Learned estimates of DFT results for possibly hypothetical materials (not first-principles results).

[ML-r²SCAN] Mg2ZrS4 in Pbam: electron effective mass = 0.7 m0
[ML-HSE06 with spin–orbit coupling] Al0.875Ga0.125As0.9375Sb0.0625/GaAs on Si0.25Ge0.75(110) (remark: this method failed a lab check): VBO (Al0.875Ga0.125As0.9375Sb0.0625 − GaAs) = -0.3 eV
[ML-r2SCAN+rVV10] film of Sn(110) (I4_1/amd) on HfRu(110) (Pm-3m) (remark: this method failed a lab check): work of separation per unit area = 2.8 J/m^2
[ML-r2SCAN+rVV10] Si0.75Mg0.25O1.146N0.403 glass (remark: a learned potential made the glass): elastic modulus (E) = 117 GPa
[ML-r²SCAN] Ti4AuSiC2 in P-6m2: predicted E_g = 0.0 eV
[ML-r²SCAN] BaFe8In3O12 in P4/mmm: predicted E_g = 0.0 eV
[ML-r2SCAN+rVV10] Si0.61Ca0.16Al0.15B0.08O1.089N0.424 glass (remark: a learned potential made the glass): ΔE_f = -2.5 eV atom⁻¹
[ML-r²SCAN] hafnium in P6_3/mmc, no. 194, Bi in dilute solid solution: heat of solution with respect to the pure elemental solute = -0.2 eV